GdVO4(100) on RbErO2(0001) was studied in ML-r2SCAN+rVV10 (remark: this method failed a lab check), where its interfacial work of separation equals 0.37 J m-2.

Within ML-r2SCAN+rVV10, BaWO4(001) on Ca2Nb2O7(110) (remark: this method failed a lab check) is found to have an interfacial work of separation of 0.71 J m-2.

Cu(100) on Bi2GeTe4(0001) was studied in ML-r2SCAN+rVV10 (remark: this method failed a lab check), where its interfacial work of separation equals 1.14 J m-2.

Within ML-r2SCAN+rVV10, NaI(100) on tetragonal BaTiO3(100) (remark: this method failed a lab check) is found to have an interfacial work of separation of 0.57 J m-2.

BP(111)B on HfPdSn(100) was studied in ML-r2SCAN+rVV10 (remark: this method failed a lab check), where its interfacial work of separation equals 2.56 J m-2.

Within ML-r2SCAN+rVV10, Fd-3m ZrMo2(100) on Im-3m Mo(111) (remark: this method failed a lab check) is found to have an interfacial work of separation of 5.63 J m-2.

TiSi2(010) (Fddd) on rhombohedral Ga2O3(0001) was studied in ML-r2SCAN+rVV10 (remark: this method failed a lab check), where its interfacial work of separation equals 1.63 J m-2.

Within ML-r2SCAN+rVV10, KBr(100) on Zr3GeO8(101) (remark: this method failed a lab check) is found to have an interfacial work of separation of 0.69 J m-2.

Within ML-r2SCAN+rVV10, I41md NbP(101) on Pm-3m ZrRu(111) (remark: this method failed a lab check) is found to have an interfacial work of separation of 4.30 J m-2.

Within ML-r2SCAN+rVV10, KMgF3(100) on SnO2(100) (remark: this method failed a lab check) is found to have an interfacial work of separation of 0.81 J m-2.

Within ML-r2SCAN+rVV10, Fm-3m GeTe(100) on Im-3m Mo(100) (remark: this method failed a lab check) is found to have an interfacial work of separation of 3.24 J m-2.

Within ML-r2SCAN+rVV10, NdS(100) on CuGaO2(01-12) (remark: this method failed a lab check) is found to have an interfacial work of separation of 1.06 J m-2.